Surrogate-model predictions for known or invented materials (not simulated directly)

We ran ML-r2SCAN+rVV10 with HSE06 band edges on Pm-3m ZrIr3(110) on P-4m2 InGaP2(100) [zincblende (110)], fit 2 (remark: this method failed a lab check) and found that its n-type SBH is 0.88 eV.

When P42/mnm MoO2(001) on R-3m LiCoO2(10-14) is calculated with ML-r2SCAN+rVV10 with HSE06 band edges (remark: this method failed a lab check), the n-type SBH is 1.82 eV.

When FeCo(110) [Pm3̄m]/Ag₂SiO₃(011) [P2₁2₁2₁] is calculated with ML-r2SCAN+rVV10 with HSE06 band edges (remark: this method failed a lab check), the n-type SBH is 0.41 eV.

When Pm-3n Nb3Pt(111) on R-3c TeO3(10-11) is calculated with ML-r2SCAN+rVV10 with HSE06 band edges (remark: this method failed a lab check), the n-type SBH is -0.44 eV.

When Pt(111) [Fm3̄m]/GeSe(100) [Pnma] is calculated with ML-r2SCAN+rVV10 with HSE06 band edges (remark: this method failed a lab check), the n-type SBH is 0.61 eV.

When Ni₃P(110) [I4̄]/HgF₂(110) [Fm3̄m] is calculated with ML-r2SCAN+rVV10 with HSE06 band edges (remark: this method failed a lab check), the n-type SBH is -0.06 eV.

We ran ML-r2SCAN+rVV10 with HSE06 band edges on Ga(001) [Cmce]/MoO₃(100) [Pnma] (remark: this method failed a lab check) and found that its n-type SBH is 0.25 eV.

We ran ML-r2SCAN+rVV10 with HSE06 band edges on Er(101̄1) [P6₃/mmc]/NdAlO₃(101̄4) [R3̄c] (remark: this method failed a lab check; 4f levels left out) and found that its n-type SBH is 1.01 eV.

We ran ML-r2SCAN+rVV10 with HSE06 band edges on Pm-3m RuAl(100) on P3121 AlAsO4(01-12) (remark: this method failed a lab check) and found that its n-type SBH is 1.52 eV.

When Fm-3m Ir(111) on R-3 CaSnO3(0001) is calculated with ML-r2SCAN+rVV10 with HSE06 band edges (remark: this method failed a lab check), the n-type SBH is 2.74 eV.

When Im-3m Nb(110) on Fm-3m PbS(100) is calculated with ML-r2SCAN+rVV10 with HSE06 band edges (remark: this method failed a lab check), the n-type SBH is 0.06 eV.

When Gd₂BiO₂(001) [I4/mmm]/ZnS(100) [F4̄3m] is calculated with ML-r2SCAN+rVV10 with HSE06 band edges (remark: this method failed a lab check; 4f levels left out), the n-type SBH is 1.30 eV.

When P63/mmc AuSn(10-10) on R3c BiFeO3(11-20) is calculated with ML-r2SCAN+rVV10 with HSE06 band edges (remark: this method failed a lab check), the n-type SBH is 0.88 eV.

When NiSi(001) [Pnma]/Mg₃Sb₂(0001) [P3̄m1] is calculated with ML-r2SCAN+rVV10 with HSE06 band edges (remark: this method failed a lab check), the n-type SBH is 0.07 eV.

When Fm-3m VN(100) on I-42d AgInS2(101) is calculated with ML-r2SCAN+rVV10 with HSE06 band edges (remark: this method failed a lab check), the n-type SBH is 0.13 eV.

We ran ML-r2SCAN+rVV10 with HSE06 band edges on ZrGe(010) [Pnma]/BaI₂(001) [Pnma] (remark: this method failed a lab check) and found that its n-type SBH is 1.11 eV.